Estimates, from a fitted model

# ML-estimated Hill shear modulus [gigapascals]; ML-estimated atomic volume [Å³]; ML-estimated temperature of fusion [K]; ML-estimated bulk modulus [gigapascals]
K3Si1.6Ge0.4GdO7 32, 15.8, 1600, 68
TiPb 37, 21, 1400, 86
Ba2GeO4 34, 17.0, 1900, 74
NbIn(PbO3)2 51, 13.9, 1600, 122
Ce11Cd2Pd2 15, 30, 920, 33.3
V1.9La0.1Al20.2 46, 16.7, 1100, 89
FeAlAu2 37, 15.2, 1200, 154
Gd5Si3.38Sn0.62 45, 24, 1800, 70